Approximate values: calculated results with some random noise added.

Question: For Te incorporated on the As sublattice at the In0.25Ga0.75As-on-GaAs(001) interface (1.56·10¹⁴ at./cm²), what is the ΔE_seg (In0.25Ga0.75As bulk → interface) in approximate DFT (r2SCAN)? Answer: about 0.1 eV.
In the approximate r²SCAN+rVV10 description of the P6_3/mmc Tb(10-10)/Fm-3m VN(100) interface, the work of separation W_sep is about 2.3 J/m2.
Approximate DFT (r2SCAN) E_seg,min for Ti with Rh in solid solution (800 K): about -0.9 eV.
For the per-defect segregation energy of Mo Σ3(110) twist GB + S_Mo (large-volume site), approximate LDA (Quantum ESPRESSO, on a learned potential's structure, mesh ang: 32) yields about -1.06 eV.
The approximate PBE0 number for the E(-1/0) - E_VBM of Sc on Al's site next to Si on Al's site in wurtzite AlN (P63mc) is about 5.58 eV.
Modelling CaFI/ZrNI bilayer with approximate r²SCAN+rVV10 with HSE06 band edges, one finds that the electron barrier from ZrNI into CaFI is 2.91 eV.
This section concerns vacancy-mediated Sn diffusion on the Sc sublattice in cubic Sc2O3 (scandium oxide) (Ia-3, bixbyite, -2 charge state), whose maximum E_saddle among steps that move the dopant in approximate DFT (r2SCAN) is about 2.93 eV.
For the Mg-F pair (Mg_Si–F_i) in 4H-silicon carbide (P6_3mc), the binding energy Eb for Fermi energy at the valence band edge (positive if bound) expected from approximate hybrid DFT (HSE06) is about 1.6 eV.
The electron barrier from MgAs4 into BaTiO3 obtained with approximate r²SCAN+rVV10 with HSE06 band edges for R3m BaTiO3(11-20) deposited on P4_12_12 MgAs4(100) is about -1.3 eV.
Estimated ΔEm for 3D migration for P diffusing interstitially in rhombohedral Al2O3 (alumina) (R-3c, corundum, +5 charge state) (remark: r2SCAN's barrier changed by +0.91 eV from the smaller supercell to the larger, so it may not be converged in the cell's size) (approximate hybrid DFT (HSE06)): about 3.4 eV.
Checked the approximate HSE06 with spin–orbit coupling electron barrier from In0.8125Ga0.1875P0.625Sb0.375 into In0.0625Al0.0625Ga0.875Sb for In0.8125Ga0.1875P0.625Sb0.375/In0.0625Al0.0625Ga0.875Sb on InAs(001) and got 0.44 eV.
We report the approximate DFT (r2SCAN) single-vacancy formation energy for vacancy-mediated Mg diffusion on the Ti sublattice in hexagonal Ti (titanium) (P6_3/mmc, hcp) as 2.5 eV.
The metastable E_CBM - E(0/+1) that approximate hybrid DFT (HSE06) assigns to the B-F pair (B_Ga–F_N) in wurtzite gallium nitride (P6_3mc) is about 1.31 eV.
In approximate HSE06 with spin–orbit coupling, the hole barrier from In0.125Ga0.875Sb into Al0.5625Ga0.4375Sb associated with the junction between InGaSb (12.5% In) and AlGaSb (56.25% Al), pseudomorphic on Al0.5625Ga0.4375Sb(110) is about 0.36 eV.
This section concerns GeH/PtTeSe bilayer (remark: this method failed a lab check: barrier for holes), whose hole barrier from PtTeSe into GeH in approximate r²SCAN+rVV10 with HSE06 band edges is about -1.0 eV.
In this work, the ΔEm for 3D migration for Co migration by the interstitial mechanism in C (Fd-3m, diamond-cubic, charge 0, unpaired electrons: 1) at the approximate DFT (r2SCAN) level is about 0.8 eV.
Within approximate DFT (r2SCAN), the migration barrier in the (0 0 1) plane for vacancy-mediated S diffusion on the Se sublattice in hexagonal WSe2 (tungsten diselenide) (P6_3/mmc, bulk 2H, neutral) comes to about 3.83 eV.
